Estimates, from a fitted model

For each compound: ML-estimated energy of formation [eV/atom]; ML-estimated Young's modulus [GPa]; ML-estimated hardness [GPa]; ML-estimated highest zone-centre phonon frequency [meV]; ML-estimated total thermal conductivity [W/(cm K)]
LaY<sub>3</sub>: -0.06 52 0.53 17.8 0.104
GdIO: -3.0 57 3.09 59.8 0.0273
MgSiF6: -3.7 80 3.67 91.3 0.066
EuZrO₃F: -3.8 180 8.9 85.3 0.0382
Ti<sub>4</sub>Sn (P6<sub>3</sub>/mmc): -0.30 130 4.97 33.9 0.0400
SiNi2PbF12: -2.5 65 3.46 84.7 0.0219
VHPm<sub>4</sub>O<sub>8</sub>: -3.3 140 8.6 146 0.0185
indium(III) chloride: -1.4 20 0.68 38.3 0.0169
Mg(NO3)2: -1.0 37 1.11 197 0.0321
EuAl: -0.41 62 1.72 27.4 0.052
IrZn<sub>6</sub>: -0.21 130 4.17 31.7 0.189
CuGeIrO<sub>6</sub>: -1.1 180 9.1 97.2 0.074
Hf<sub>6</sub>Si<sub>5</sub> (Ibam): -0.9 240 12.7 53.6 0.171
Ga2.23Hf5Sn0.77: -0.51 170 6.2 31.0 0.064
SnTeSe4Cu2: -0.29 51 2.06 27.7 0.0170
Yb3Tm2Sb5: -1.1 76 2.85 20.2 0.055